Estimates from a network trained on simulations for possibly hypothetical materials.

ML-r2SCAN+rVV10 with HSE06 band edges run on cubic LuPd(110) on a cubic HfO2(111) substrate (remark: this method failed a lab check) finished: electron barrier = 1.12 eV
ML-r2SCAN+rVV10 with HSE06 band edges run on hexagonal Sr(10-10) on a cubic InSb(100) substrate (remark: this method failed a lab check) finished: electron barrier = -0.32 eV
ML-r2SCAN+rVV10 with HSE06 band edges run on B2 ThTe(110) on a tetragonal InGaP2(100) [zincblende (110)] substrate (remark: this method failed a lab check) finished: electron barrier = 0.78 eV
ML-r2SCAN+rVV10 with HSE06 band edges run on CuAu-I-type MnPt(001) on a SbFeS2(100) [Pnma] substrate (remark: this method failed a lab check) finished: electron barrier = 0.67 eV
ML-r2SCAN+rVV10 with HSE06 band edges run on orthorhombic Zr2Se(010) on a cubic HfO2(111) substrate (remark: this method failed a lab check) finished: electron barrier = 1.09 eV
ML-r2SCAN+rVV10 with HSE06 band edges run on oP10-CrB4(100) on a rhombohedral NaTmS2(10-14) substrate, lattice match 2 (remark: this method failed a lab check; 4f levels left out) finished: electron barrier = 0.76 eV
ML-r2SCAN+rVV10 with HSE06 band edges run on rhombohedral NiS(11-20) on a tetragonal InGaSb2(100) [zincblende (110)] substrate (remark: this method failed a lab check) finished: electron barrier = 0.08 eV
ML-r2SCAN+rVV10 with HSE06 band edges run on face-centered cubic Al(110) on a trigonal CuScS2(11-20) substrate (remark: this method failed a lab check) finished: electron barrier = 0.62 eV
ML-r2SCAN+rVV10 with HSE06 band edges run on R-3m Ti5Al2C3(0001) on R-3m MgB9N(0001) (remark: this method failed a lab check) finished: electron barrier = 0.87 eV
ML-r2SCAN+rVV10 with HSE06 band edges run on tetragonal Ta2Si(112) on an anosovite-type Ta3N5(110) substrate (remark: this method failed a lab check) finished: electron barrier = 0.24 eV
ML-r2SCAN+rVV10 with HSE06 band edges run on I41md TaAs(001) on P4/nmm SmSF(001) (remark: this method failed a lab check; 4f levels left out) finished: electron barrier = -0.19 eV
ML-r2SCAN+rVV10 with HSE06 band edges run on I4/mmm Pt2Si(100) on Fm-3m HoN(100) (remark: this method failed a lab check; 4f levels left out) finished: electron barrier = -0.03 eV